# Properties predicted by machine learning

Within ML-r²SCAN+rVV10 with HSE06 band edges, a film of Bi$_4$O$_7$ (100) on InAs (110) is found to have a valence band offset E$_v$(film) − E$_v$(substrate) of -1.13 eV.